Q: What does ML-r²SCAN give for tetragonal AlMnW2 (P42/mmc, tetragonal)?
A: The DFT+SOC formation energy is -0.02 eV atom⁻¹.

Task: estimate the ML-r2SCAN+rVV10 result for Cd2HgS3 (Pnma) (at 300 K).
Answer: thermal-conductivity-weighted median phonon group velocity 1.32 km/s

Q: What does ML-r²SCAN give for KHg2-type Al2Sr?
A: The ρλ is 53.3 ×10⁻¹⁶ Ω m².

Q: What does ML-r²SCAN give for orthorhombic CsBaInTe3 (Pnma, orthorhombic)?
A: The r2SCAN gap without SOC is 1.70 eV.

Task: estimate the ML-r²SCAN result for RbNaScF5 (C2/c).
Answer: electron Fröhlich parameter αe 9.3

Q: What does ML-r2SCAN+rVV10 give for triclinic C6H9O9As3 (P-1, triclinic)?
A: The me* (DOS) is 4.8 m_0.

Task: estimate the ML-r²SCAN result for orthorhombic GaW4GeC2 (Pmn21, orthorhombic).
Answer: spectral extent of optical hyperbolicity 0.000 eV

Q: What does ML-r²SCAN give for orthorhombic SnBiSr3O4 (Aem2, orthorhombic)?
A: The DOS at EF is 0.102 per eV per atom.